Surrogate-model predictions for possibly hypothetical materials

Q: What does ML-r2SCAN with HSE06 band edges give for a La-on-Ba substitution in barium tetragermanate-type BaSi4O9 (space group P321) (under the most favorable growth conditions for the defect) (remark: further charges may be stable)?
A: The formation energy for E_F in the middle of the band gap is 0.18 eV.

Q: What does ML-r2SCAN with HSE06 band edges give for a Ba monovacancy in tetragonal BaNaSeCl (space group P4/nmm) (under the most favorable growth conditions for the defect) (remark: further charges may be stable)?
A: The formation energy for E_F in the middle of the band gap is 1.20 eV.

Task: estimate the ML-r2SCAN+rVV10 with HSE06 band edges result for an I-on-Te substitution in monoclinic AgGaTeSe (space group Cc) (under the most favorable growth conditions for the defect) (remark: further charges may be stable).
Answer: formation energy for E_F in the middle of the band gap 1.07 eV

Q: What does ML-r2SCAN with HSE06 band edges give for a La-on-Ba substitution in monoclinic Ba2YTaO6 (space group P21/c) (under the most favorable growth conditions for the defect) (remark: further charges may be stable)?
A: The formation energy for E_F in the middle of the band gap is -1.22 eV.

Task: estimate the ML-r2SCAN with HSE06 band edges result for an As interstitial in rooseveltite (BiAsO4) (under the most favorable growth conditions for the defect) (remark: further charges may be stable).
Answer: formation energy for E_F in the middle of the band gap 2.39 eV

Task: estimate the ML-r2SCAN with HSE06 band edges result for a N monovacancy in triclinic NaCa3VN4 (space group P-1) (under the most favorable growth conditions for the defect) (remark: further charges may be stable).
Answer: formation energy for E_F in the middle of the band gap 0.49 eV

Task: estimate the ML-r2SCAN with HSE06 band edges result for Bi vacancy in BiGaO3 (space group R3c) (in the growth that favours it most) (remark: further charges may be stable).
Answer: formation energy for E_F in the middle of the band gap 1.18 eV

Q: What does ML-r2SCAN with HSE06 band edges give for a Cr-on-Sn substitution in monoclinic Cu6Zn3Sn3Se4S8 (space group Cm) (under the most favorable growth conditions for the defect) (remark: further charges may be stable)?
A: The formation energy for E_F in the middle of the band gap is 1.12 eV.

Task: estimate the ML model of the study of a defect (r2SCAN, against HSE06's band edges) result for an Al-on-Ti substitution in orthorhombic Ti3O3N2 (space group Amm2) (remark: further charges may be stable).
Answer: defect formation enthalpy at mid-gap E_F under the growth conditions most favourable to the defect 1.59 eV

Task: estimate the ML model of the study of a defect (r2SCAN+rVV10, against HSE06's band edges) result for a Rb interstitial in monoclinic Rb3YU2Te6 (space group C2/m) (remark: further charges may be stable).
Answer: defect formation enthalpy at mid-gap E_F under the growth conditions most favourable to the defect 1.91 eV

Task: estimate the ML-r2SCAN with HSE06 band edges result for a Zr-on-La substitution in monoclinic LaAgTeS (space group P21/c) (under the most favorable growth conditions for the defect) (remark: further charges may be stable).
Answer: formation energy for E_F in the middle of the band gap 1.31 eV

Q: What does an ML model of the study of a defect (r2SCAN, against HSE06's band edges) give for Al in an interstitial position in trigonal Y2ScN3 (space group P-3m1) (remark: further charges may be stable)?
A: The defect formation enthalpy at mid-gap E_F under the growth conditions most favourable to the defect is 1.14 eV.